Rough figures, taken from calculations and perturbed at random

hexagonal La<sub>2</sub>O<sub>3</sub>, interstitial tantalum (Ta<sub>i</sub>) diffusion, 5+ charge state by approximate r²SCAN → migration barrier (within the (0 0 1) plane) 2.07 eV
wurtzite GaN, (Mn<sub>Ga</sub> + Al<sub>Ga</sub>) complex by approximate HSE → binding energy (positive if they attract) (Al_Ga(0) + Mn_Ga(-1) → Al_Ga–Mn_Ga(-1)) 0.33 eV
h-BN (P63/mmc), B vacancy by approximate HSE (remark: v_B can rearrange into a lower defect) → transition level above valence band (-1/-2) 3.85 eV
alpha-Al<sub>2</sub>O<sub>3</sub>, (Zn<sub>Al</sub> + La<sub>Al</sub>) complex by approximate HSE → binding energy (positive if they attract) (between neutral defects) 0.3 eV
MgO (magnesium oxide) (Fm-3m, cubic), (V<sub>Mg</sub> + N<sub>O</sub>) complex by approximate HSE (remark: N_O–v_Mg(+5) may not be converged; N_O–v_Mg can rearrange into a lower defect; N_O(+4) may not be converged) → binding energy (positive if they attract) (N_O(+4) + v_Mg(+1) → N_O–v_Mg(+5)) 5.46 eV
zinc-blende InP (F-43m), Sn on In's site next to a vacancy of In by approximate HSE (remark: Sn_In–v_In(0) can rearrange into a lower defect; Sn_In–v_In can rearrange into a lower defect) → transition level above valence band (0/-1) 0.13 eV
monoclinic HfO<sub>2</sub> (P2<sub>1</sub>/c, monoclinic), (W<sub>Hf</sub> + S<sub>O</sub>) complex by approximate HSE (remark: S_O–W_Hf(+8) may not be converged; S_O–W_Hf(+6) may not be converged; the host may rearrange around S_O–W_Hf(+6); the host may rearrange around S_O–W_Hf(+8); a level of S_O–W_Hf may be missing) → transition level above valence band (+8/+6) 0.84 eV
wurtzite ZnO, interstitial platinum (Pt<sub>i</sub>) diffusion, neutral charge state by approximate r²SCAN → migration barrier (within the (0 0 1) plane) 1.17 eV
monoclinic ZrO<sub>2</sub>, (V<sub>O</sub> + Ge<sub>Zr</sub>) complex by approximate HSE → binding energy (positive if they attract) (between neutral defects) 1.91 eV
rhombohedral perovskite AlLaO<sub>3</sub>, (V<sub>O</sub> + V<sub>O</sub>) complex by approximate HSE → transition level above valence band (+4/+2) 3.89 eV
4H-SiC (P6<sub>3</sub>mc, hexagonal), substitutional vanadium impurity at the silicon site adjacent to a substitutional chlorine impurity at the carbon site by approximate HSE → transition level below conduction band (0/-1) 0.51 eV
zinc-blende GaAs (F-43m), B on Ga's site next to B on Ga's site by approximate HSE → binding energy (positive if they attract) (Fermi level at the conduction band's bottom) -0.09 eV
zinc blende ZnS (F-43m, cubic), (V<sub>Zn</sub> + Ag<sub>Zn</sub>) complex by approximate HSE (remark: Ag_Zn–v_Zn can rearrange into a lower defect) → binding energy (positive if they attract) (Ag_Zn(-1) + v_Zn(0) → Ag_Zn–v_Zn(-1)) 0.5 eV
diamond cubic Si (Fd-3m), Ge on Si's site next to a vacancy of Si by approximate HSE → transition level above valence band (+2/+1) 0.16 eV
monoclinic Ga<sub>2</sub>O<sub>3</sub>, (Zn<sub>Ga</sub> + Ti<sub>Ga</sub>) complex by approximate HSE → binding energy (positive if they attract) (Ti_Ga(+1) + Zn_Ga(-1) → Ti_Ga–Zn_Ga(0)) -0.03 eV
tetragonal TiSrO<sub>3</sub>, (H<sub>i</sub> + V<sub>Sr</sub>) complex by approximate HSE (remark: sensitive to the host's soft mode; the perfect host can distort, which the reference lacks; the host may rearrange around v_Sr(0)) → binding energy (positive if they attract) (between neutral defects) 3.56 eV
cubic BAs (F-43m), Si on As's site next to a vacancy of As by approximate HSE (remark: Si_As–v_As(-2) can rearrange into a lower defect; v_As(-1) can rearrange into a lower defect) → binding energy (positive if they attract) (Si_As(-1) + v_As(-1) → Si_As–v_As(-2)) -0.58 eV
cuprite Cu<sub>2</sub>O, (H<sub>i</sub> + Zn<sub>Cu</sub>) complex by approximate HSE → transition level above valence band (+1/0) 0.49 eV
bixbyite In<sub>2</sub>O<sub>3</sub> (Ia-3, cubic), (Ge<sub>In</sub> + C<sub>O</sub>) complex by approximate HSE (remark: the host may rearrange around C_O–Ge_In(+5); C_O–Ge_In(+5) may not be converged; the host may rearrange around C_O(+4)) → binding energy (positive if they attract) (C_O(+4) + Ge_In(+1) → C_O–Ge_In(+5)) -0.21 eV
β-Si<sub>3</sub>N<sub>4</sub> (P6<sub>3</sub>/m, hexagonal), (Ti<sub>Si</sub> + P<sub>Si</sub>) complex by approximate HSE (remark: some electrons of P_Si–Ti_Si(-3) may be the host's own; some electrons of P_Si–Ti_Si(-4) may be the host's own; P_Si–Ti_Si(-4) may not be converged) → transition level above valence band (-3/-4) 5.7 eV
sinoite (Si<sub>2</sub>N<sub>2</sub>O), (N<sub>O</sub> + N<sub>O</sub>) complex by approximate HSE → transition level above valence band (0/-2) 2.03 eV
zinc blende GaSb (F-43m, cubic), (H<sub>i</sub> + V<sub>Sb</sub>) complex by approximate HSE (remark: v_Sb–H_i(-1) can rearrange into a lower defect; v_Sb–H_i can rearrange into a lower defect; v_Sb can rearrange into a lower defect; the host may rearrange around H_i(-1)) → binding energy (positive if they attract) (v_Sb(0) + H_i(-1) → v_Sb–H_i(-1)) 2.04 eV
low quartz (SiO<sub>2</sub>), C<sub>O</sub> defect by approximate HSE → transition level above valence band (-1/-2) 5.73 eV
orthorhombic YF<sub>3</sub>, interstitial titanium (Ti<sub>i</sub>) diffusion, 2+ charge state, unpaired electrons: 2 by approximate HSE → migration barrier (along [0 1 0]) 1.09 eV